Compound & Space group & Theory & C_abs/V of a small sphere in water (700–1350 nm) [μm²/μm³] \\
\hline
orthorhombic AgPt2Sc & Pmmn, no. 59 & ML-r2SCAN & 4.89 \\
tetragonal AgNi3Th2 & P4mm, no. 99 & ML-r2SCAN & 4.76 \\
trigonal SnNiAl4YLa3 & P3, no. 143 & ML-r2SCAN & 4.69 \\
hexagonal V3CrLa & P6_3/mmc, no. 194 & ML-r2SCAN & 3.85 \\
monoclinic Ga4Nb3Zr2 & C2/m, no. 12 & ML-r2SCAN & 4.71 \\
rhombohedral Sn4Pt3 & R3m, no. 160 & ML-r2SCAN & 5.35 \\
SrAu2Zn2Pd & P-3m1 & ML-r2SCAN & 4.16 \\
Y2Pd3Si5 & Ibam & ML-r2SCAN & 5.92 \\